Learned estimates of DFT results for materials that may not exist:

We ran ML-r2SCAN+rVV10 with HSE06 band edges on Ba(110) on Na2O(110) (antifluorite structure) and found that its electron barrier is 0.01 eV.

We ran ML-r2SCAN+rVV10 with HSE06 band edges on the Os(0001)/MgTiO3(10−14) interface and found that its electron barrier is 1.38 eV.

When the CuPd(110)/CaF2(110) interface is calculated with ML-r2SCAN+rVV10 with HSE06 band edges, the electron barrier is 4.78 eV.

We ran ML-r2SCAN+rVV10 with HSE06 band edges on Rh(001) on K-ended KMgF3(001) (cubic perovskite structure) and found that its electron barrier is 5.71 eV.

When the Cu(111)/GaPO4(01−12) interface is calculated with ML-r2SCAN+rVV10 with HSE06 band edges, the electron barrier is 2.51 eV.

We ran ML-r2SCAN+rVV10 with HSE06 band edges on the Cu3Au(111)/corundum-structured Ga2O3(0001) interface and found that its electron barrier is 1.96 eV.

We ran ML-r2SCAN+rVV10 with HSE06 band edges on the Ag(111)/zinc blende-structured SiC(110) interface and found that its electron barrier is 0.56 eV.

We ran ML-r2SCAN+rVV10 with HSE06 band edges on the Cu(111)/Sc2O3(110) interface and found that its electron barrier is 2.40 eV.

When the CoAl(110)/CeO2(111) interface is calculated with ML-r2SCAN+rVV10 with HSE06 band edges, the electron barrier is 0.74 eV.

When the CuAu(101)/SrMoO4(112) interface is calculated with ML-r2SCAN+rVV10 with HSE06 band edges, the electron barrier is 1.38 eV.

When the CuZn(110)/BaO-terminated BaZrO3(001) interface is calculated with ML-r2SCAN+rVV10 with HSE06 band edges, the electron barrier is 1.88 eV.

We ran ML-r2SCAN+rVV10 with HSE06 band edges on the Na(110)/MgF2(110) interface and found that its electron barrier is 1.47 eV.

When the W(110)/GaPO4(01−12) interface is calculated with ML-r2SCAN+rVV10 with HSE06 band edges, the electron barrier is 2.50 eV.

We ran ML-r2SCAN+rVV10 with HSE06 band edges on the K(110)/LiGaO2(010) interface and found that its electron barrier is 0.64 eV.

When Ag(111) on LiYF4(112) (scheelite structure) is calculated with ML-r2SCAN+rVV10 with HSE06 band edges, the electron barrier is 4.11 eV.

We ran ML-r2SCAN+rVV10 with HSE06 band edges on the Cu3Au(111)/SrO-terminated SrTiO3(001) interface and found that its electron barrier is 1.33 eV.

We ran ML-r2SCAN+rVV10 with HSE06 band edges on the Pb(111)/α-cristobalite-structured SiO2(111) interface and found that its electron barrier is 4.65 eV.

We ran ML-r2SCAN+rVV10 with HSE06 band edges on the Ba(110)/KBr(001) interface and found that its electron barrier is 0.51 eV.

We ran ML-r2SCAN+rVV10 with HSE06 band edges on the Ba(110)/Ta3N5(011) interface and found that its electron barrier is -0.04 eV.

We ran ML-r2SCAN+rVV10 with HSE06 band edges on the Mo(110)/BaO(110) interface and found that its electron barrier is 0.02 eV.

We ran ML-r2SCAN+rVV10 with HSE06 band edges on Mo(110) on ZnO(11−20) (wurtzite structure) and found that its electron barrier is -0.22 eV.

When the Rh(001)/AlN(10−10) interface is calculated with ML-r2SCAN+rVV10 with HSE06 band edges, the electron barrier is 3.44 eV.

We ran ML-r2SCAN+rVV10 with HSE06 band edges on the Ir(111)/Si2N2O(110) interface and found that its electron barrier is 4.56 eV.

We ran ML-r2SCAN+rVV10 with HSE06 band edges on the Mo(110)/Hf-terminated SrHfO3(101) interface and found that its electron barrier is 2.08 eV.